ML estimates for materials that may not exist (not simulated directly):

With ML-r2SCAN+rVV10, we obtain for La2Sc2CSb2 (space group I4/mmm) a θ_D of 308 K.